Neural-network predictions for known or invented materials (not simulated directly)

We ran ML-r2SCAN on hexagonal Mg2ScMn12Cu2Ir (P-6m2) and found that its interband ε2 (1.25 eV) is 34.0.

When monoclinic TaMoB2 (C2/m) is calculated with ML-r2SCAN, the interband ε2 (1.25 eV) is 28.5.

When trigonal Ba4Ag4Ge4Bi (P31m) is calculated with ML-r2SCAN, the interband ε2 (1.25 eV) is 14.7.

When monoclinic Sc2Mg5Al (Cm) is calculated with ML-r2SCAN, the interband ε2 (1.25 eV) is 30.9.

When SrCeSc4 (Pm) is calculated with ML-r2SCAN, the interband ε2 (1.25 eV) is 29.9.

When Pu2(GeN2)N2 (Pm-3m) is calculated with ML-r2SCAN, the interband ε2 (1.25 eV) is 9.7.

We ran ML-r²SCAN+rVV10 on monoclinic NiPdBi4 (P21/m) and found that its interband ε2 (1.25 eV) is 41.9.

We ran ML-r2SCAN on monoclinic LaScTiPt8 (Cm) and found that its interband ε2 (1.25 eV) is 32.7.

We ran ML-r2SCAN on Y3RhZr3Sn2 (P-62m) and found that its interband ε2 (1.25 eV) is 23.6.

We ran ML-r2SCAN on cubic HfAlIr2Ru2 (F-43m) and found that its interband ε2 (1.25 eV) is 27.9.

We ran ML-r2SCAN on TcO2 (P42/mnm) and found that its interband ε2 (1.25 eV) is 10.2.

When tetragonal Ti5Sb2AsN (P4/mmm) is calculated with ML-r²SCAN+rVV10, the interband ε2 (1.25 eV) is 27.4.